Approximate values from a learned model (not first-principles results):

Formula, Space group, Case, Theory, Remark, Result
"LaInO3/Ba0.5Sr0.5Zr0.5Sn0.5O3, pseudomorphic on KTaO3(001)", -, -, an ML model of a dielectric-dependent hybrid+SOC, this method failed a lab check, valence band offset Ev(first layer) − Ev(second layer) 0.8 eV
Zr, P63/mmc, P in dilute solid solution, ML-r²SCAN, -, solution energy relative to the elemental solute -1.5 eV
film of α-Li2O (111) on tetragonal CuInS2 (110), -, -, ML-r2SCAN+rVV10 with HSE06 band edges, -, valence band offset Ev(film) − Ev(substrate) -1.3 eV
"film of cubic MgAl2O4 (100) on cubic SrTiO3 (110), lattice match 2", -, -, ML-r2SCAN+rVV10 with HSE06 band edges, -, valence band offset Ev(film) − Ev(substrate) -0.9 eV
Sn(OH)Br, R3m, -, ML-r2SCAN+rVV10, -, hole effective mass mp* 1.0 mₑ
monolayer InSe contacted by Re (0001), -, -, ML-r2SCAN+rVV10, -, unrelaxed work of separation W_sep 2.3 J/m^2
Sc3AsSe6, Cm, -, ML-r²SCAN, without LO-TO splitting, highest phonon wavenumber at q = 0 (without LO–TO splitting) 281 cm^-1
"S-Sb-Ge glass (31 at.% Sb and 21 at.% Ge, balance S)", -, -, ML-r2SCAN with HSE06's shift, a learned potential made the glass; this method failed a lab check, predicted Tauc gap 0.9 eV
beta-ZnMoO4, -, -, ML-r²SCAN, -, average linear thermal expansivity at T = 300 K 10 10⁻⁶/K
Mg4MnO5, P21/c, -, ML-r2SCAN+U, -, shear modulus 115 GPa
Ce5GeAs4, Cmcm, -, ML-r2SCAN+rVV10, -, shear modulus 41 GPa
corundum-type Ga2O3 (01−12) covered by Rh (111), -, -, ML-r2SCAN+rVV10 with HSE06 band edges, -, electron barrier height 1.7 eV
amorphous SiO2/HfO2 with an oxide layer of 50% Ho and 50% Zr, -, -, ML-r²SCAN, a learned potential made the glass; this method failed a lab check; the HfO2 is largely crystalline, shift in threshold voltage -0.21 V
Sc2LaZn3 (11-20) surface, P-3m1, -, ML-r²SCAN, -, surface energy per unit area 1.2 J/m^2
C26H30Co2N4O10, P-1, -, ML-r2SCAN+rVV10, -, incompressibility 21 GPa
Ta3Nb (100) surface, Pm-3n, -, ML-r2SCAN+rVV10, -, surface energy per unit area 2.8 J/m^2
Ca2BSb2H (101) surface, Pnma, from the bulk band edges, ML-HSE, -, ionisation energy 3.8 eV
InP (110) contacted by ScAs, -, -, ML-r²SCAN, -, energy per unit interface area 0.4 J/m^2
Ba3SnMo4O16, C2, -, ML-r²SCAN, -, shear modulus 21 GPa
amorphous Si67Al33 oxynitride with 33% N, -, -, ML-r2SCAN with HSE06's shift, a learned potential made the glass; this method failed a lab check, predicted Tauc gap 5.5 eV
two-layer V2NiSe6, -, -, ML-r2SCAN+rVV10, this method failed a lab check, separation work 0.36 J/m^2
amorphous La74Si19Ta7 oxide, -, -, ML-r²SCAN, a learned potential made the glass, predicted gap with tail states 4.1 eV
Y2Pd2Cu (110) surface, C2/m, -, an ML model of the study of adsorption in HSE06+D4 (starting from r2SCAN's structures), -, E_ads of H2O (HSE06+D4) -1.0 eV
LiBa4BiSe3, Pnma, "neutral Se monovacancy (V_Se), Se-rich", ML-r2SCAN+rVV10, -, defect formation enthalpy ΔHf 5.0 eV